Machine-learning estimates, not calculations

Ir(110) (Fm$\bar{3}$m)/Zr$_{5}$Ge$_{3}$(10$\bar{1}$0) (P6$_{3}$/mcm) by ML-r2SCAN+rVV10 => work of separation 5.5 J/m²
NiSb$_{2}$(010) (Pnnm)/Ta$_{3}$S$_{2}$(010) (Aem2) by ML-r2SCAN+rVV10 => work of separation 0.4 J/m²
YZn(111) (Pm$\bar{3}$m)/NaNO$_{3}$(0001) (R$\bar{3}$c) by ML-r2SCAN+rVV10 (remark: this method failed a lab check: work of separation) => work of separation 2.1 J/m²
AcH$_{2}$(111) (Fm$\bar{3}$m)/HfO$_{2}$(111) (Fm$\bar{3}$m) by ML-r2SCAN+rVV10 (remark: this method failed a lab check: work of separation) => work of separation 1 J/m²
YB$_{4}$(100) (P4/mbm)/Ti$_{3}$InN(100) (Pm$\bar{3}$m) by ML-r2SCAN+rVV10 => work of separation 2.7 J/m²
ScPd$_{3}$(111) (Pm$\bar{3}$m)/Bi$_{4}$Se$_{3}$(0001) (R$\bar{3}$m) by ML-r2SCAN+rVV10 => work of separation 1.4 J/m²
YCu$_{5}$(0001) (P6/mmm)/TbHg(111) (Pm$\bar{3}$m) by ML-r2SCAN+rVV10 => work of separation 2.7 J/m²
β-silicon nitride-structured Si$_{3}$N$_{4}$(10$\bar{1}$0) covered by Ca(111) by ML-r2SCAN+rVV10 (remark: this method failed its lab check) => work of separation 1.9 J/m²
P4/mmm TiAl(110) on Pnma Sb2Se3(101) by ML-r2SCAN+rVV10 (remark: this method failed a lab check: work of separation) => work of separation 1.6 J/m²
CoSn$_{2}$(100) (I4/mcm)/NdHg(111) (Pm$\bar{3}$m) by ML-r2SCAN+rVV10 => work of separation 2.2 J/m²
CuZn(110) on HfGeO4(112) (scheelite structure) by ML-r2SCAN+rVV10 (remark: this method failed a lab check: a work of adhesion's change between two substrates) => work of separation 1.5 J/m²
KHoS$_{2}$(10$\bar{1}$4) (R$\bar{3}$m)/Ba$_{2}$PbO$_{4}$(112) (I4/mmm) by ML-r2SCAN+rVV10 => work of separation 0.7 J/m²
Rb$_{2}$Se(110) (Fm$\bar{3}$m)/CoCr$_{2}$O$_{4}$(110) (Fd$\bar{3}$m) by ML-r2SCAN+rVV10 => work of separation 1.2 J/m²